Surrogate-model predictions (not first-principles results):

compound & method & remark & E-modulus [GPa] \\
\hline
amorphous Hf57B27Al16 alloy & ML-r²SCAN & a learned potential made the glass; the modulus is about 15% above a fully relaxed glass's & 143 \\
amorphous Ni48In33Ti19 alloy & ML-r²SCAN & a learned potential made the glass; the modulus is about 15% above a fully relaxed glass's & 85 \\
amorphous Hf95Y5 alloy & ML-r²SCAN & a learned potential made the glass; the modulus is about 15% above a fully relaxed glass's & 81 \\
a-B2O3-BaO (30.5 mol% BaO, balance B2O3) & ML-r2SCAN+rVV10 & a learned potential made the glass & 43.0 \\
a-Si0.8C0.2 (mass density 2.201 g cm⁻³) & ML-r2SCAN+rVV10 & a learned potential made the glass & 119 \\
a-Si0.67Al0.33O1.08N0.51 & ML-r2SCAN+rVV10 & a learned potential made the glass & 142 \\
amorphous Ta67Si33 alloy (mass density 2.895 g cm⁻³) & ML-r2SCAN+rVV10 & a learned potential made the glass & 262 \\
amorphous TiO2/PbO-doped HfO2 (10 mol% TiO2 and 9 mol% PbO) & ML-r2SCAN+rVV10 & a learned potential made the glass & 131 \\
a-SiO2-K2O-P2O5-Na2O (14.3 mol% K2O, 9.7 mol% P2O5 and 5.8 mol% Na2O, balance SiO2) & ML-r2SCAN+rVV10 & a learned potential made the glass & 38.1 \\
a-Si0.65Ti0.35O0.69N0.88 & ML-r2SCAN+rVV10 & a learned potential made the glass & 154 \\
a-Si0.57H0.17B0.14C0.12 (mass density 1.953 g cm⁻³) & ML-r2SCAN+rVV10 & a learned potential made the glass & 87 \\
a-Sb41Te33Ge22Ga4 & ML-r2SCAN+rVV10 & a learned potential made the glass & 30.5 \\
a-Se50Te42Si8 & ML-r2SCAN+rVV10 & a learned potential made the glass & 15.7 \\
a-Y61H39 (mass density 1.439 g cm⁻³) & ML-r2SCAN+rVV10 & a learned potential made the glass & 40.5 \\
a-Sb57Se25Na18 & ML-r2SCAN+rVV10 & a learned potential made the glass & 27.3 \\
amorphous Ge51Fe23W19In7 oxide & ML-r2SCAN+rVV10 & a learned potential made the glass & 48.2 \\